Surrogate-model predictions

zinc-blende InP (space group F-43m), Ga on P's site next to Zr on In's site; estimated HSE06; pairing energy (energy cost of separating the pair) for neutral defects: 1.16 eV
HfZrO4 (hafnium zirconate) (space group Pc), B–Si complex (BHf–SiZr), ordered alloy structure; estimated HSE06 (remark: shallow levels aren't counted); (0/−) charge transition level above the VBM: 1.23 eV
monoclinic zirconium oxide, Nb–Fe complex (Nb_Zr–Fe_i); ML-HSE06 (remark: shallow levels aren't counted); (+/0) charge transition level above the VBM: 3.79 eV
MgO (space group Fm-3m), Na on Mg's site next to interstitial C; ML-estimated HSE06 (remark: shallow levels aren't counted); (0/−) charge transition level above the VBM: 3.86 eV
bixbyite scandium(III) oxide, Si–Cl complex (Si_Sc–Cl_i); estimated HSE06; pairing energy (energy cost of separating the pair) for neutral defects: 2.57 eV
wurtzite AlN (space group P63mc), Ga on Al's site next to W on Al's site; ML-estimated HSE06; pairing energy (energy cost of separating the pair) for (Ga_Al-W_Al)^{••} from Ga_Al^{×} + W_Al^{••}: -0.05 eV
GaN (gallium(III) nitride), P–W complex (PN–WGa); ML-estimated HSE06 (remark: shallow levels aren't counted); (3+/2+) charge transition level above the VBM: 1.16 eV
sinoite (disilicon dinitride oxide), Al–F complex (Al_Si–F_i); ML-HSE06 (remark: shallow levels aren't counted); (2−/4−) charge transition level above the VBM: 6.59 eV
GaP (space group F-43m), Si migration by the vacancy mechanism, zinc-blende, on P's site, paired with a vacancy of P, charge +2; ML-estimated r²SCAN; migration barrier: 2.44 eV
CuAu-I ordered InGaAs2 (space group P-4m2), arsenic divacancy (VAs–VAs), ordered alloy structure; surrogate HSE06 (remark: shallow levels aren't counted); (2+/+) charge transition level above the VBM: 0.5 eV
InGaZnO4 (indium gallium zinc oxide) (space group P2/m), Sc–Cr complex (Sc_Ga–Cr_i), ordered alloy structure; ML-HSE06; pairing energy (energy cost of separating the pair) for Fermi level in the middle of the gap: 0.19 eV
beta-gallia, S–Y complex (SO–YGa); surrogate HSE06 (remark: shallow levels aren't counted); (2+/0) charge transition level above the VBM: 1.71 eV
alpha-aluminium oxide (space group R-3c), Ta–C complex (Ta_Al–C_i); estimated HSE06 (remark: shallow levels aren't counted); (6+/4+) charge transition level above the VBM: 1.37 eV
hexagonal boron nitride, As–Zr complex (AsN–ZrB); ML-predicted HSE06 (remark: shallow levels aren't counted); (+/0) charge transition level above the VBM: 3.22 eV
ZnO (zinc(II) oxide), C–F complex (C_O–F_i); estimated HSE06; pairing energy (energy cost of separating the pair) for (C_O-F_i)′ from C_O^{×} + F_i′: 0.53 eV
rhombohedral lithium metatantalate (space group R3c), interstitial Mn (Mn_i) diffusion, charge state +3; ML-estimated r²SCAN; migration barrier: 1.82 eV